Estimated by a model fitted to DFT

Within ML-r2SCAN+rVV10, F-43m YNiSb(110) on Cc Cu2GeSe3(010) is found to have an interfacial work of separation of 1.7 J m⁻².

the Ta3S2(010) [Aem2]/TiH2(112) [I4/mmm] interface was studied in ML-r2SCAN+rVV10, where its interfacial work of separation equals 1.35 J m⁻².

Within ML-r2SCAN+rVV10, R-3m PtCoO2(01-12) on Cmcm CaSO4(100) (remark: this method failed a lab check: work of separation) is found to have an interfacial work of separation of 0.88 J m⁻².

Within ML-r2SCAN+rVV10, P21/m TiS3(10-1) on P42/mnm ZnF2(110) is found to have an interfacial work of separation of 0.41 J m⁻².